Machine-learning estimates, not calculations

crystal	method	remark	result
P4132 Ta3Al2C(110) on P-62m Pd2Ge(10-10)	ML-r2SCAN+rVV10	-	ideal work of separation (W_sep) 4.2 J/m^2
I4/mmm Ba2ZnN2(110) on P-4m2 AlInAs2(100) [zincblende (110)]	ML-r2SCAN+rVV10	-	ideal work of separation (W_sep) 1.3 J/m^2
Pm-3m TmTl(111) on Pm-3m NbIr3(100)	ML-r2SCAN+rVV10	-	ideal work of separation (W_sep) 3.9 J/m^2
C2221 Y3TaO7(110) on Pna21 MgSiN2(100)	ML-r2SCAN+rVV10	-	ideal work of separation (W_sep) 1.8 J/m^2
cubic LaPd3(111) on cubic Mo(110)	ML-r2SCAN+rVV10	-	ideal work of separation (W_sep) 3.4 J/m^2
tetragonal Ta2B(001) on cubic Pd(100)	ML-r2SCAN+rVV10	-	ideal work of separation (W_sep) 5.4 J/m^2
tetragonal HfH2(101) on hexagonal SrAg5(0001)	ML-r2SCAN+rVV10	-	ideal work of separation (W_sep) 1.9 J/m^2
cubic K(110) on cubic YB12(110)	ML-r2SCAN+rVV10	-	ideal work of separation (W_sep) 1.4 J/m^2
R32 Ni3Se2(01-12) on I-42m Cu2HgSiTe4(001)	ML-r2SCAN+rVV10	this method failed a lab check: work of separation	ideal work of separation (W_sep) 0.4 J/m^2
Al(001)/YAlO3(100) interface	ML-r2SCAN+rVV10	this method failed a lab check: a work of adhesion's change between two substrates	separation work 1.4 J/m^2
CuZn(110) on WO2(100) (tugarinovite structure)	ML-r2SCAN+rVV10	this method has passed no lab check, and failed one on pairs that react	separation work 1.4 J/m^2
cubic Ac(111) on cubic CoSi(111)	ML-r2SCAN+rVV10	-	ideal work of separation (W_sep) 2.9 J/m^2
tetragonal NbPd3(112) on SiO2(101) (P4_12_12)	ML-r2SCAN+rVV10	this method failed a lab check: work of separation	ideal work of separation (W_sep) 2.7 J/m^2
monoclinic Sr2Ru3O10(100) on cubic SrCl2(111)	ML-r2SCAN+rVV10	this method failed a lab check: work of separation	ideal work of separation (W_sep) 0.3 J/m^2
rhombohedral CdCN2(01-12) on orthorhombic Sr3GeO(100)	ML-r2SCAN+rVV10	-	ideal work of separation (W_sep) 1 J/m^2
Sc(0001)/GaPO4(01−12) interface	ML-r2SCAN+rVV10	this method failed a lab check: a work of adhesion's change between two substrates	separation work 2.9 J/m^2
cubic Ac(111) on InSe(0001) (P6_3/mmc)	ML-r2SCAN+rVV10	this method failed a lab check: work of separation	ideal work of separation (W_sep) 1.7 J/m^2
cubic Ni3Si(100) on hexagonal Tc(0001)	ML-r2SCAN+rVV10	-	ideal work of separation (W_sep) 5.4 J/m^2
orthorhombic Ga(111) on tetragonal Ta3B2(100)	ML-r2SCAN+rVV10	-	ideal work of separation (W_sep) 3.5 J/m^2
cubic Mo3Ge(100) on tetragonal OsAl2(001)	ML-r2SCAN+rVV10	this method failed a lab check: work of separation	ideal work of separation (W_sep) 3.5 J/m^2
cubic TiN(100) on trigonal CaMg2Sb2(10-11)	ML-r2SCAN+rVV10	this method failed a lab check: work of separation	ideal work of separation (W_sep) 0.7 J/m^2
hexagonal YbSi2(10-11) on cubic Au(111)	ML-r2SCAN+rVV10	-	ideal work of separation (W_sep) 2.1 J/m^2
cubic VH2(111) on orthorhombic ZrTe5(010)	ML-r2SCAN+rVV10	-	ideal work of separation (W_sep) 0.5 J/m^2
tetragonal MnPt(001) on hexagonal YB2(11-20)	ML-r2SCAN+rVV10	-	ideal work of separation (W_sep) 3.2 J/m^2